Machine-learning estimates, not calculations

According to ML-estimated HSE06, In on Hf's site next to Si on O's site in monoclinic HfO2 (space group P21/c) has a binding energy in the neutral charge state of 3.24 eV.

According to ML-predicted HSE06, the Na_Al-Ti_Al complex in wurtzite AlN has an energy gain upon Na_Al(-1) + Ti_Al(+1) → Na_Al–Ti_Al(0) of 0.92 eV.

At the ML-HSE06 level, interstitial Ni immediately neighbouring an extra Si atom between lattice sites in 4H-SiC shows a stabilization energy of the pair in Ni_i(0) + Si_i(+1) → Ni_i–Si_i(+1) of 1.45 eV.

According to ML-predicted HSE06, calcium in place of one magnesium atom beside an Al_Mg substitution in MgO (space group Fm-3m) has a binding energy at E_F = mid-gap of 0 eV.

According to ML-HSE06, the Si_As-Te_As complex in zinc-blende GaAs has a charge-conserving binding energy for Si_As(-1) + Te_As(+1) → Si_As–Te_As(0) of 0.28 eV.

At the ML-HSE06 level, a Li_i interstitial beside a Be_i interstitial in α-GaN shows a binding energy (positive if they attract) (between neutral defects) of -0.13 eV.

At the ML-estimated HSE06 level, P on the Ga sublattice as a nearest neighbour of a single F atom replacing O in InGaZnO4 (space group P2/m) (an ordered alloy) shows a complex binding energy for total charge +1 of 0.43 eV.

According to ML-HSE06, N occupying one O site paired with Si occupying one O site at nearest-neighbour distance in rutile SnO2 has a binding energy of the pair in charge state +1 of 2.42 eV.